Rough figures, taken from calculations and perturbed at random

Calculations on a N-for-O substitution paired with Cu at an interstitial site in monoclinic hafnium oxide with approximate HSE06 (remark: N_O–Cu_i(+5) may not be converged) yield a transition level below conduction band (+5/+4) of 4.94 eV.